Estimates from a network trained on simulations for possibly hypothetical materials (not first-principles results).

tin silicide SnSi2 (space group P6_222, hexagonal), pair of Si_Sn and Sn_Si antisite defects, charge: 0 by ML-r2SCAN -> site-exchange energy for two neighboring atoms 0.04 eV
Zr5Al3 (space group P63/mcm), Al and Zr on each other's sites, charge: 0 by ML-r2SCAN -> site-exchange energy for two neighboring atoms 1.57 eV
CrNiPd14 intermetallic (space group Amm2, orthorhombic), pair of Pd_Cr and Cr_Pd antisite defects, charge: 0 by ML-r2SCAN -> site-exchange energy for two neighboring atoms -0.05 eV
BaSc2Zn3Pt14W (space group P4/mmm), W and Pt on each other's sites, charge: 0 by ML-r2SCAN -> site-exchange energy for two neighboring atoms 1.79 eV